tetragonal Cu2ZnSiTe4 (#121), Cu(Zn) by ML-HSE06 (remark: further charges may be stable) → (0/-) CTL above the VBM 0.02 eV
tetragonal Ag2HgO2 (#139), N(O) by ML-r2SCAN with HSE06 band edges (remark: further charges may be stable) → (0/-) CTL above the VBM 1.23 eV
monoclinic Y2(CN2)3 (#12), H(i) by ML-HSE06 (remark: further charges may be stable) → (0/-) CTL above the VBM 2.51 eV
trigonal Ag2HfTi2S6 (#162), Ti(Hf) by ML-r2SCAN with HSE06 band edges (remark: further charges may be stable) → (0/-) CTL above the VBM 0.70 eV